Surrogate-model predictions for possibly hypothetical materials (not first-principles results):

According to ML-DFT-r2SCAN, Y4Al6W5N20 (Pc) has a static k value of 14.
At the ML-DFT-r2SCAN level, Sr and Pd on each other's sites in SrCa2Pd8Pt (R-3m) (charge: 0) shows an antisite pair formation energy (nearby sites) of 2.3 eV.
According to ML-DFT-r2SCAN, AuTc on amorphous HfO2 (remark: a learned potential made the glass; this method failed a lab check) has an effective workfunction Φ_eff of 4.6 eV.
At the ML-DFT-PBEsol level, Zr3O (R-3c) shows a bulk modulus B0 of 144 GPa.